Machine-learning estimates, not calculations

Fm-3m Au(110) on Cmcm Nb2B3(010) | estimated r2SCAN+rVV10 | work of interfacial separation 3.51 J m⁻²
R-3m CsICl2(10-11) on Pn-3m Cu2O(110) | estimated r2SCAN+rVV10 | work of interfacial separation 1.24 J m⁻²